# Values estimated by a neural network (not first-principles results)

[ML-r²SCAN+rVV10] amorphous aluminum tantalum oxide (Al₀.₇₅Ta₀.₂₅O₁.₇₅) (remark: a learned potential made the glass): Young's modulus (Y) = 140 GPa
[ML-r²SCAN+rVV10 with HSE06 band edges] 1L α-In₂Se₃ (octahedral In down) supported on Ta₂Se (remark: this method failed a lab check): electron Schottky barrier = -0.44 eV
[ML-r²SCAN+rVV10] Na₃BaSr₂Sb₃ (Amm2), at 300 kelvin: isotope-pure lattice thermal conductivity (LTC) = 2.00 W m⁻¹ K⁻¹
[ML-r²SCAN] platinum, Ti as a dilute alloying solute: ΔH_sol (elemental solute reference) = -4.15 eV
[ML-r²SCAN] Zr₄Co₃Ni₄SnW₃ (P3m1), (101̄1) slab: surface energy σ = 2.41 J m-2
[ML-r²SCAN+rVV10] amorphous indium aluminum zirconium oxide (In₀.₅₁Al₀.₃₁Zr₀.₁₈O₁.₅₉) (remark: a learned potential made the glass): Young's modulus (Y) = 120 GPa
[ML-r²SCAN] amorphous SiO2/HfO2 with an oxide layer of 50% In and 50% Y (remark: a learned potential made the glass; this method failed a lab check; the HfO2 is largely crystalline): ΔVth = -0.263 V
[ML-HSE06] Sr2LaSbO6 (P21/c), neutral O vacancy, O-rich: formation energy = 4.53 eV
[ML-r²SCAN+rVV10] amorphous Si63Mg19Co18 oxide (remark: a learned potential made the glass): Young's modulus (Y) = 75 GPa
[ML-r²SCAN+rVV10] MgAl₂O₄(110) (Fd3̄m)/BaCl₂(001) (Pnma) junction (remark: this method failed a lab check): work of separation per unit area = 0.86 J m-2
[ML-HSE06 with spin–orbit coupling] In0.3125Ga0.6875As/In0.3125Al0.375Ga0.3125As on In0.28Al0.72As(001) (remark: this method failed a lab check): valence band offset Ev(In₀.₃₁₂₅Ga₀.₆₈₇₅As) − Ev(In₀.₃₁₂₅Al₀.₃₇₅Ga₀.₃₁₂₅As) = 0.20 eV
[ML-HSE06] KAl₃SnSb₂ (Pnnm): estimated band-gap energy = 0.74 eV
[ML-r²SCAN+rVV10] Sr₂PdO₃(001) (Immm)/CuInSe₂(110) (I4̄2d) junction (remark: this method failed a lab check): work of separation per unit area = 0.63 J m-2
[ML-HSE06] MnMo3O8 (P2/m): estimated band-gap energy = 0.48 eV
[ML-r²SCAN with HSE06 band edges] YAM (P2₁/c), Co_Y (remark: further charges may be stable): transition level ε(+/0) measured from the VBM = 1.39 eV
[ML-r²SCAN+rVV10 with HSE06 band edges] ZnF₂(100) (P4₂/mnm) on top of Mg₃NF₃(100) (Pm3̄m), lattice match 2: valence band offset Ev(ZnF₂) − Ev(Mg₃NF₃) = -2.45 eV
[ML-r²SCAN] Y₆UN₈ (Fm3̄m), (311) slab: surface energy σ = 1.71 J m-2
[ML-HSE06] NaNbO₂F₂ (Cm): ε∞ = 3.01
[ML-r²SCAN] Sc₂NiPt (Fm3̄m), (111) slab: surface energy σ = 1.55 J m-2
[ML-r²SCAN] amorphous SiO₂/HfO₂ interface with 3.6×10¹⁴ cesium atoms per cm² added as an oxide layer (remark: a learned potential made the glass; this method failed a lab check; the HfO2 is largely crystalline): ΔVth = -2.185 V
[ML-r²SCAN] CuIr₂O₅ (Imm2): bulk modulus = 214 GPa
[ML-r²SCAN] Y₂Rh₆P₅ (I4/mmm): ρ(300 K) = 51 μΩ cm
[ML-HSE06] Ca₅Mg₄Sb₄As₂ (P3̄m1), V_As (remark: further charges may be stable): transition level ε(+/0) measured from the VBM = 1.29 eV
[ML-r²SCAN+rVV10] 1L BiOBr supported on PtTe₂: work per unit area to rigidly separate the interface = 0.22 J m-2
[an ML model of a dielectric-dependent hybrid with spin–orbit coupling] KTa₀.₅Nb₀.₅O₃/YScO₃ heterostructure, (001) orientation, at the in-plane lattice constant of CaSnO₃ (remark: this method failed a lab check): conduction band offset Ec(YScO₃) − Ec(KTa₀.₅Nb₀.₅O₃) = 3.40 eV
[ML-r²SCAN with HSE06 band edges] Zr₃SiO₈ (I4̄2m), N_O, at the allowed chemical potentials that minimize its formation energy (remark: further charges may be stable): formation energy ΔEf with the Fermi level at the center of the bandgap = 1.40 eV
[ML-HSE06] K₂Na₂ZnP₂ (R3̄m), Naᵢ (remark: further charges may be stable): transition level ε(+/0) measured from the VBM = 1.74 eV
[ML-r²SCAN] CaRh₂O₄ (Fd3̄m): static k value = 10.4
[ML-HSE06] strontium zinc oxide (Pna2₁), N_O (remark: further charges may be stable): transition level ε(0/-) measured from the VBM = 2.10 eV
[ML-r²SCAN] crystalline TaZrN₂ on a-Al₂O₃, interfacial oxygen 7 nm⁻² (remark: a learned potential made the glass; this method failed a lab check): effective metal work function = 4.85 eV
[ML-r²SCAN] SrMgOTe (P63mc), (10-10) surface: surface energy σ = 0.48 J m-2
[ML-r²SCAN+rVV10 with HSE06 band edges] Co(0001) deposited on SrMoO₄(001): electron Schottky barrier = 0.98 eV